Sr2Co3V3O14 [P-1] | ML-r²SCAN | E_f: -2.30 eV atom⁻¹